Rough figures, taken from calculations and perturbed at random

At the approximate HSE06 level, substitutional Cl on the C site with C occupying one Si site as its nearest neighbour in 4H-SiC (remark: C_Si–Cl_C can rearrange into a lower defect) shows a E_C − ε(+3/+2) of 2.34 eV.

According to approximate HSE06, C on O's site next to a vacancy of O in α-Al2O3 (remark: the host may rearrange around C_O–v_O(-2); the host may rearrange around C_O–v_O(-3); a lower state of C_O–v_O(-3) may be missing) has a ε(-2/-3) measured down from the conduction band edge of 0.4 eV.

At the approximate HSE06 level, a single S atom replacing O adjacent to Ga at an interstitial site in β-Ga2O3 (remark: S_O–Ga_i(+5) may not be converged; S_O–Ga_i(+3) may not be converged) shows an energy of the +5/+3 transition below the conduction band bottom of 3.23 eV.

At the approximate HSE06 level, Au on Si's site next to Ga on Si's site in diamond cubic Si (Fd-3m) shows a CBM-referenced depth of ε(-1/-2) of 0.31 eV.